IrCoP [Pnma] by ML-DFT (r2SCAN) -> electrical resistivity at 300 K 54 micro-ohm cm
Nb3As [Pm-3n] by ML-DFT (r2SCAN) -> electrical resistivity at 300 K 64 micro-ohm cm
Hf3P8Pd5Rh [P4] by ML-DFT (r2SCAN) -> electrical resistivity at 300 K 64 micro-ohm cm
Bi14Sb7Ir15 [P312] by ML-DFT (r2SCAN) -> electrical resistivity at 300 K 63 micro-ohm cm
PtGe4 [P3121] by ML-DFT (r2SCAN) -> electrical resistivity at 300 K 82 micro-ohm cm
SnLaAs5 [P4/mmm] by ML-DFT (r2SCAN) -> electrical resistivity at 300 K 49 micro-ohm cm
Ni23Yb7BC7 [Pm-3m] by ML-DFT (r2SCAN) -> electrical resistivity at 300 K 63 micro-ohm cm
NiLiS4 [P4/mmm] by ML-DFT (r2SCAN) -> electrical resistivity at 300 K 40.0 micro-ohm cm
GaAu2Sr6 [Fmmm] by ML-DFT (r2SCAN) -> electrical resistivity at 300 K 50 micro-ohm cm
MgHfSb [F-43m] by ML-PBEsol with spin–orbit coupling -> electrical resistivity at 300 K 42.0 micro-ohm cm
Sc5Zn5As8Se2 [Cmm2] by ML-PBEsol with spin–orbit coupling -> electrical resistivity at 300 K 36.2 micro-ohm cm
PtIrSc2MgY [P1] by ML-DFT (r2SCAN) -> electrical resistivity at 300 K 81 micro-ohm cm